Surrogate-model predictions

{"compound": "P63/mmc Pt2B(0001) on Pnma CaSnO3(001)", "method": "ML-r²SCAN+rVV10", "remark": "this method failed a lab check: work of separation", "work of interfacial separation [J/m2]": 1.95}
{"compound": "Ga (010) in contact with BaF₂ (110) (fluorite type)", "method": "ML-r²SCAN+rVV10", "remark": "this method failed a lab check: a work of adhesion's change between two substrates", "work of separation (WoS) [J/m2]": 0.4}
{"compound": "P2₁/m MoTe₂ (001) deposited on Pnma Pt₂Ge₃ (100)", "method": "ML-r²SCAN+rVV10", "work of interfacial separation [J/m2]": 1.54}
{"compound": "R3̄m Sb (0001) deposited on Fm3̄m NiSi₂ (110)", "method": "ML-r²SCAN+rVV10", "work of interfacial separation [J/m2]": 0.7}
{"compound": "Fm3̄m RbF (100) deposited on I4̄2m Cu₂ZnGeSe₄ (101)", "method": "ML-r²SCAN+rVV10", "work of interfacial separation [J/m2]": 0.24}
{"compound": "P6₃/mmc Zr₃Al₃C₅ (0001) deposited on Fm3̄m Ac (111)", "method": "ML-r²SCAN+rVV10", "work of interfacial separation [J/m2]": 2.25}
{"compound": "F4̄3m BeS (110) deposited on Fm3̄m Li₂S (110)", "method": "ML-r²SCAN+rVV10", "work of interfacial separation [J/m2]": 0.35}
{"compound": "P-6m2 MoP(10-11) on Fm-3m Ag(111)", "method": "ML-r²SCAN+rVV10", "work of interfacial separation [J/m2]": 2.39}